Rough figures, taken from calculations and perturbed at random.

Estimated conduction-band edge of Al₀.₈₁₂₅Ga₀.₁₈₇₅Sb above that of In₀.₉₃₇₅Ga₀.₀₆₂₅P₀.₅Sb₀.₅ for an In₀.₉₃₇₅Ga₀.₀₆₂₅P₀.₅Sb₀.₅/Al₀.₈₁₂₅Ga₀.₁₈₇₅Sb heterostructure, strained to GaSb (001) (approximate HSE06 + SOC): 1.08 eV.
Note that the approximate DFT-r2SCAN energy for Si-site substitution in the second Si₀.₅Ge₀.₅ atomic layer with respect to the main interfacial site for In in place of Ge or Si at the interface of Si0.5Ge0.5 on Si(110) (1.19×10¹⁴ per cm²) (remark: the alloy is an ordered stand-in) is about 0.00 eV.
The binding energy of the complex (isolated defects minus complex) for Fermi level at the valence band maximum that approximate DFT-HSE06 assigns to S on N's site next to Sc on Al's site in wurtzite AlN (P63mc) is about -0.07 eV.
For a system consisting of Br in Ni at 500 K, the approximate DFT-r2SCAN E_seg,min is about -1.8 eV.
The approximate HSE06 + SOC value of the conduction-band edge of Al₀.₆₈₇₅Ga₀.₃₁₂₅As above that of AlAs for an AlAs/Al₀.₆₈₇₅Ga₀.₃₁₂₅As heterostructure, strained to GaAs (001) is 0.42 eV.
What does approximate r2SCAN (VASP, relaxed) give for the E_seg relative to the bulk of wide sample 6 of the contact of amorphous Ti₀.₅₀(Si,Ge)0.50 on Si₀.₅Ge₀.₅ with Ge replaced by B at plane 4, site 6 (2 Ge and 2 Si neighbours)? 0.0 eV.
At the approximate DFT-r2SCAN level, the intergranular segregation free energy for germanium in tantalum at 650 K is about -1.24 eV.
The predicted (0/+1) donor level above the valence band for a vacancy–P defect pair (V_Si–P_Ge) in zinc-blende Si₀.₅Ge₀.₅ (alloy with ordered site occupancy), using approximate DFT-HSE06, is 0.04 eV.
Here the p-type Schottky barrier for the orthorhombic PtGe₂(110)/cubic InP(110) contact (remark: this method failed a lab check: a barrier's change between two metals on one substrate) is given by approximate r2SCAN+rVV10 with HSE06 band edges as 1.1 eV.
